Surrogate-model predictions

Crystal & Functional & Remark & Interfacial work of separation [J/m^2] \\
\hline
P6/mmm TaB2(0001) on P-3c1 Mg4Ta2O9(0001) & ML-r²SCAN+rVV10 & this method failed a lab check: work of separation & 2.24 \\
C2/m NbTe2(10-1) on Fm-3m HfN(100) & ML-r²SCAN+rVV10 & - & 1.05 \\
Th(110) [Fm-3m] on ZrPtGe(001) [Pnma] & ML-r²SCAN+rVV10 & - & 3.98 \\
Ti-ended Ti2AlN(0001) (211 MAX type) with a Pt(111) overlayer & ML-r²SCAN+rVV10 & this method has passed no lab check, and failed one on pairs that react & 6.56 \\
Fm-3m Pb(110) on Pm-3m LaSn3(100) & ML-r²SCAN+rVV10 & - & 1.18 \\
Cmcm TaB(111) on Fm-3m AcH2(111) & ML-r²SCAN+rVV10 & - & 2.27 \\
VN(100) [Fm-3m] on Mo(110) [Im-3m] & ML-r²SCAN+rVV10 & - & 3.1 \\
MoO2(101) [P42/mnm] on HgIn(01-12) [R-3m] & ML-r²SCAN+rVV10 & - & 1.08 \\
P63/mmc CuS(0001) on Pm-3m TmIn3(110) & ML-r²SCAN+rVV10 & - & 2.04 \\
TiGa3(112) [I4/mmm] on WS2(0001) [P63/mmc] & ML-r²SCAN+rVV10 & this method failed a lab check: work of separation & 0.49 \\
YbSi2(10-11) [P6/mmm] on Pt3Si(11-1) [C2/m] & ML-r²SCAN+rVV10 & - & 2.97 \\
GeTe(100) [Fm-3m] on Hf2N2S(0001) [P-3m1] & ML-r²SCAN+rVV10 & - & 0.69 \\
ThNi2(0001) [P6/mmm] on GdTaO4(010) [P2/c] & ML-r²SCAN+rVV10 & this method failed a lab check: work of separation & 1.77 \\
Rb2Se(110) [Fm-3m] on TiNiSn(110) [F-43m] & ML-r²SCAN+rVV10 & - & 1.06 \\
Fe2B(001) [I4/mcm] on Bi12GeO20(100) [I23] & ML-r²SCAN+rVV10 & this method failed a lab check: work of separation & 1.57 \\
Pt3Ge2(100) [Pnma] on Ti3Ge(110) [I-4] & ML-r²SCAN+rVV10 & - & 3.58 \\